Machine-learning estimates, not calculations

Im-3m Fe(110) on Pm-3m BaSnO3(100) | ML-estimated r²SCAN+rVV10 (remark: this method failed a lab check: work of separation) | interfacial work of separation: 1.91 J m-2
BN (100) [F-43m] covered by Nb3Au (100) [Pm-3n] | ML-estimated r²SCAN+rVV10 (remark: this method failed a lab check: work of separation) | interfacial work of separation: 4.43 J m-2
HfGeO4 (001) [I4_1/a] covered by TiB (001) [Pnma] | ML-estimated r²SCAN+rVV10 (remark: this method failed a lab check: work of separation) | interfacial work of separation: 2.24 J m-2
Al3Sc (111)/MoO2 (100) | ML-estimated r²SCAN+rVV10 (remark: this method has passed no lab check, and failed one on pairs that react) | interfacial work of separation: 2.12 J m-2
TiS3 (001) [P2_1/m] covered by Cu2O (110) [Pn-3m] | ML-estimated r²SCAN+rVV10 | interfacial work of separation: 0.93 J m-2
Ni3Sn4 (100) [C2/m] covered by Pt2B (0001) [P6_3/mmc] | ML-estimated r²SCAN+rVV10 | interfacial work of separation: 3.37 J m-2
Be(0001) on Al-ended Ti2AlC(0001) (211 MAX structure) | ML-estimated r²SCAN+rVV10 (remark: this method has passed no lab check, and failed one on pairs that react) | interfacial work of separation: 2.48 J m-2
CsPbF3 (110) [Pm-3m] covered by NbN (100) [Fm-3m] | ML-estimated r²SCAN+rVV10 (remark: this method failed a lab check: work of separation) | interfacial work of separation: 0.86 J m-2
BeTe (111)B [F-43m] covered by TiSi2 (001) [Fddd] | ML-estimated r²SCAN+rVV10 (remark: this method failed a lab check: work of separation) | interfacial work of separation: 1.16 J m-2
Ir4Si5 (001) [P2_1/m] covered by Pt2Si (101) [I4/mmm] | ML-estimated r²SCAN+rVV10 | interfacial work of separation: 3.21 J m-2
W2C (101) [Pbcn] covered by Be (0001) [P6_3/mmc] | ML-estimated r²SCAN+rVV10 | interfacial work of separation: 3.94 J m-2
P42/mnm TaO2(100) on Pbam Bi2Al4O9(010) | ML-estimated r²SCAN+rVV10 (remark: this method failed a lab check: work of separation) | interfacial work of separation: 0.31 J m-2
LiI (100) [Fm-3m] covered by Ca4Bi2O (001) [I4/mmm] | ML-estimated r²SCAN+rVV10 | interfacial work of separation: 0.31 J m-2
BAsO4 (100) [I-4] covered by TaB (010) [Cmcm] | ML-estimated r²SCAN+rVV10 (remark: this method failed a lab check: work of separation) | interfacial work of separation: 3.63 J m-2
Zr2Ni (101) [I4/mcm] covered by Tm (0001) [P6_3/mmc] | ML-estimated r²SCAN+rVV10 | interfacial work of separation: 2.89 J m-2
CaIr2P2 (10-10) [P3_221] covered by LaZn5 (11-21) [P6/mmm] | ML-estimated r²SCAN+rVV10 (remark: this method failed a lab check: work of separation) | interfacial work of separation: 2.41 J m-2
SiO2 (100) [P4_12_12] covered by ZrRh3 (110) [Pm-3m] | ML-estimated r²SCAN+rVV10 (remark: this method failed a lab check: work of separation) | interfacial work of separation: 2.81 J m-2
CuAl2 (110) [I4/mcm] covered by MgPd (110) [Pm-3m] | ML-estimated r²SCAN+rVV10 | interfacial work of separation: 2.56 J m-2
ScAl3C3 (0001) [P6_3/mmc] covered by La (0001) [P6_3/mmc] | ML-estimated r²SCAN+rVV10 (remark: this method failed a lab check: work of separation) | interfacial work of separation: 2.52 J m-2
MoP2 (021) [Cmc2_1] covered by Ru (10-11) [P6_3/mmc] | ML-estimated r²SCAN+rVV10 | interfacial work of separation: 4.08 J m-2
CaZn2As2 (10-11) [P-3m1] covered by WP2 (010) [Cmc2_1] | ML-estimated r²SCAN+rVV10 (remark: this method failed a lab check: work of separation) | interfacial work of separation: 0.74 J m-2
Ti6O (0001) [P-31c] covered by AuZn (111) [Pm-3m] | ML-estimated r²SCAN+rVV10 | interfacial work of separation: 3.56 J m-2
Sb (0001) [R-3m] covered by W (111) [Im-3m] | ML-estimated r²SCAN+rVV10 | interfacial work of separation: 2.86 J m-2
P63/mcm Hf5Si3(10-10) on P63/mmc WS2(0001) | ML-estimated r²SCAN+rVV10 (remark: this method failed a lab check: work of separation) | interfacial work of separation: 1.81 J m-2
Pm-3m CsCl(100) on I-43m Li3NbO4(100) | ML-estimated r²SCAN+rVV10 | interfacial work of separation: 0.32 J m-2
AlSb (110) [F-43m] covered by Ni3Ge (110) [Pm-3m] | ML-estimated r²SCAN+rVV10 (remark: this method failed a lab check: work of separation) | interfacial work of separation: 3.03 J m-2
Cs2Se3 (010) [Cmc2_1] covered by ZrN (100) [Fm-3m] | ML-estimated r²SCAN+rVV10 (remark: this method failed a lab check: work of separation) | interfacial work of separation: 0.87 J m-2
GeO2 (100) [P4_2/mnm] covered by BiF3 (100) [Pnma] | ML-estimated r²SCAN+rVV10 | interfacial work of separation: 0.83 J m-2
Nb5Te4 (110) [I4/m] covered by NbN (10-11) [P-6m2] | ML-estimated r²SCAN+rVV10 | interfacial work of separation: 1.93 J m-2
P6/mmm CoSn(20-21) on P63/mmc Nb2AlC(0001) | ML-estimated r²SCAN+rVV10 | interfacial work of separation: 4.12 J m-2
NiBr2 (0001) [R-3m] covered by Cu2MgSiS4 (010) [Pmn2_1] | ML-estimated r²SCAN+rVV10 | interfacial work of separation: 0.27 J m-2
TiO2 (110) [P4_2/mnm] covered by LiPd (0001) [P-6m2] | ML-estimated r²SCAN+rVV10 (remark: this method failed a lab check: work of separation) | interfacial work of separation: 2.62 J m-2